{"compound": "As₂Al₂Te₃Se", "space_group": "#5", "system": "selenium-on-tellurium antisite defect (Se(Te)), at the defect's most favorable μ limit", "method": "ML-r2SCAN+rVV10 with HSE06 band edges", "remark": "further charges may be stable", "midgap formation energy [eV]": 0.05}
{"compound": "TaC(100)/ML PdSe₂ contact", "method": "ML-r2SCAN+rVV10 with HSE06 band edges", "remark": "this method failed a lab check", "n-type barrier height [eV]": 0.77}
{"compound": "hexagonal AuSn(101̄1)/orthorhombic RuGa₂(010) interface", "method": "ML-r2SCAN+rVV10 with HSE06 band edges", "remark": "this method failed a lab check", "n-type barrier height [eV]": 0.79}
{"compound": "SrYMgNbO₆", "space_group": "#82", "method": "ML-hybrid DFT (HSE06)", "ion-clamped dielectric constant": 4.02}
{"compound": "Dy₆In₈Se₁₀S₁₁", "space_group": "#46", "method": "ML-DFT (r2SCAN)", "ε(0)": 14.0}
{"compound": "BaSrAu3", "space_group": "Cmcm", "method": "ML-DFT (r2SCAN)", "free-carrier plasma frequency [eV]": 3.46}
{"compound": "Rb₂CaCr₂O₈", "space_group": "#14", "method": "ML-r2SCAN+U", "compression modulus [GPa]": 32.0}
{"compound": "KRbSi4Te5SeS3", "space_group": "C2/m", "method": "ML-hybrid DFT (HSE06)", "predicted electronic band gap [eV]": 2.47}
{"compound": "amorphous 74.9SiO₂–22.6CaO–2.6Al₂O₃ (mol%)", "method": "ML-DFT (r2SCAN)", "remark": "a learned potential made the glass", "static relative permittivity εr": 5.95}
{"compound": "TaS", "space_group": "#194", "method": "ML-r2SCAN+rVV10", "formation enthalpy [eV atom⁻¹]": -0.78}
{"compound": "Fe₇Pd", "space_group": "#229", "method": "ML-r2SCAN, quasi-harmonic to first order", "mean linear thermal expansion coefficient at room temperature from r2SCAN [ppm/°C]": 11.2}
{"compound": "AgRh(SO₄)₂", "space_group": "#12", "system": "(001) face, from the bulk band edges", "method": "ML-hybrid DFT (HSE06)", "ionization potential (IP) [eV]": 6.29}
{"compound": "bcc Ta", "system": "isolated In solute atom", "method": "ML-DFT (r2SCAN)", "solution energy referenced to the solute's elemental chemical potential [eV]": 0.12}
{"compound": "amorphous Si67P22In8La3 oxide", "method": "ML-r2SCAN+rVV10", "remark": "a learned potential made the glass", "dens. [g/cm^3]": 2.67}
{"compound": "Ru(101̄0)/ML PtSe₂ contact", "method": "ML-r2SCAN+rVV10", "work of separation without relaxation [J/m2]": 2.58}
{"compound": "Pb(100)/ML SnSe contact", "method": "ML-r2SCAN+rVV10 with HSE06 band edges", "remark": "this method failed a lab check", "n-type barrier height [eV]": 0.65}
{"compound": "Y₇Cr₂O₁₄", "space_group": "#1", "method": "ML-DFT (r2SCAN)", "predicted electronic band gap [eV]": 0.49}
{"compound": "Au(111) on an Y₂O₃(110) (bixbyite type) substrate", "method": "ML-r2SCAN+rVV10 with HSE06 band edges", "n-type barrier height [eV]": 3.31}
{"compound": "Mg(101̄0)/ML α-In₂Se₃ (octahedral In down) contact", "method": "ML-r2SCAN+rVV10 with HSE06 band edges", "remark": "this method failed a lab check", "n-type barrier height [eV]": -0.40}
{"compound": "amorphous P₀.₈Sc₀.₂O₂.₃/Ga₂AsP interface", "method": "ML-r2SCAN with hybrid band edges", "remark": "a learned potential made the glass; this method failed a lab check", "conduction band offset of P₀.₈Sc₀.₂O₂.₃ with respect to Ga₂AsP [eV]": 3.67}
{"compound": "Al₃₉Co₂₀B₁₅Fe₂₆ amorphous alloy", "method": "ML-DFT (r2SCAN)", "remark": "a learned potential made the glass; the modulus is about 15% above a fully relaxed glass's", "Young's modulus (Y) [GPa]": 158}
{"compound": "orthorhombic CdP₂(100) grown on cubic Y₃Al₅O₁₂(100)", "method": "ML-r2SCAN+rVV10", "remark": "this method failed a lab check", "ideal work of separation [J/m2]": 0.99}
{"compound": "Re(0001) on a HfO₂(001) (tetragonal zirconia structure) substrate", "method": "ML-r2SCAN+rVV10 with HSE06 band edges", "n-type barrier height [eV]": 2.01}
{"compound": "As solute in Al at 500 K", "method": "ML-DFT (r2SCAN)", "ΔG_seg at grain boundaries [eV]": -0.49}
{"compound": "Sr2Cr6NiGe3O18", "space_group": "P-1", "method": "ML-DFT (r2SCAN)", "ε(0)": 11.1}
{"compound": "amorphous Ta94Te6 oxide", "method": "ML-DFT (r2SCAN)", "remark": "a learned potential made the glass", "static relative permittivity εr": 19.5}
{"compound": "RbLiCrO₄", "space_group": "#173", "system": "T = 300 K", "method": "ML-DFT (r2SCAN)", "isotope-pure lattice thermal conductivity (LTC) [W/m·K]": 0.77}
{"compound": "C₂H₁₈Br₆N₈O₂Si", "space_group": "#2", "method": "ML-r2SCAN+rVV10", "CBM effective mass [m₀]": 1.50}
{"compound": "a-Sb₂₃As₁₁Se₆₆", "method": "an ML model of a learned potential", "dens. [g/cm^3]": 4.89}
{"compound": "SrNiF₆", "space_group": "#166", "system": "lithium-on-strontium substitution (Li(Sr))", "method": "ML-r2SCAN with HSE06 band edges", "remark": "further charges may be stable", "acceptor ionization energy (0/-) [eV]": 1.14}
{"compound": "Ga(010) on HfO2(001) (tetragonal zirconia structure)", "method": "ML-r2SCAN+rVV10 with HSE06 band edges", "n-type barrier height [eV]": 1.64}
{"compound": "Cr3Ge on InGaP2(110)", "method": "ML-r2SCAN with HSE06 band edges", "remark": "this method failed a lab check", "n-type barrier height [eV]": 0.77}